Surrogate-model predictions

surrogate HSE06 hybrid DFT predicts that In migration by the vacancy mechanism in SiC in P63mc (4H, on C's site, paired with a vacancy of C, charge -1) has a migration barrier of 5.47 eV.